Estimates from a network trained on simulations for possibly hypothetical materials (not first-principles results):

CaF3 (space group P2_1/m) / ML-DFT-r2SCAN / elastic constant (C44) 26 GPa
Cs3VS4 (space group P-43m) / ML-r2SCAN and r2SCAN+rVV10 / reflectance below the gap 0.10